Estimates, from a fitted model

Columns: ML-estimated formation energy [eV/at.]; ML-estimated bulk modulus [GPa]; ML-estimated thermal conductivity [W m⁻¹ K⁻¹]
LaGe<sub>4</sub> is -0.44, 71, 20.1
CaTa is 0.17, 48.0, 32.1
AlSb<sub>2</sub> is -0.16, 50.1, 6.9
GdMn0.03Co0.97O2.968 is -2.60, 178, 4.95
SnAg<sub>2</sub>FeSe<sub>4</sub> is -0.31, 48.0, 0.72
OsCa<sub>2</sub>S<sub>4</sub> is -1.39, 65, 1.86
InGe<sub>2</sub> is 0.05, 59, 23.5
RhSbGa is -0.53, 123, 17.2
K6CaO4 is -1.65, 39.1, 1.89
TbNd3H4O4 is -2.43, 102, 2.06
AuHf is -0.59, 158, 36.9
SnLa<sub>2</sub> is -0.72, 48.1, 3.06
La2NbN3 is -1.56, 142, 8.7
Tl<sub>2</sub>S<sub>3</sub> is -0.24, 23.9, 0.74
W<sub>3</sub>Sn (space group Pm-3n) is 0.18, 261, 29.6
Co3Te4 (space group Fd-3m) is -0.19, 75, 2.23
Ni<sub>3</sub>Ge<sub>2</sub> is -0.32, 166, 14.3
Au<sub>3</sub>Ti<sub>2</sub>Sb is -0.43, 126, 3.80
Ta<sub>6</sub>Ba<sub>3</sub>N<sub>8</sub>O<sub>6</sub> is -2.09, 156, 3.31
Al<sub>3</sub>Os is -0.48, 145, 10.2
Sn<sub>3</sub>Al<sub>2</sub>Cs<sub>6</sub>F<sub>24</sub> is -3.17, 29.6, 1.00
LiTlS is -0.84, 20.8, 1.03
MoNa<sub>3</sub>P<sub>3</sub> (space group Cc) is -0.49, 27.9, 2.30
InGdBr<sub>3</sub>Cl<sub>3</sub> is -1.76, 18.6, 0.84
AlNa is -0.06, 32.5, 12.5
Fe<sub>5.08</sub>W<sub>7.92</sub> is 0.05, 296, 13.3
Cd41Rh8 is -0.15, 78, 29.2
Br<sub>2</sub>Pt is -0.32, 18.6, 3.78
Rh4S5 is -0.53, 142, 7.1
ReCl<sub>2</sub>S is -0.69, 24.0, 3.69
Ag<sub>11</sub>Fe<sub>3</sub>I<sub>2</sub>O<sub>17</sub> is -0.63, 108, 1.37
Re<sub>0.99</sub>W<sub>0.01</sub>B<sub>2</sub> is -0.45, 364, 83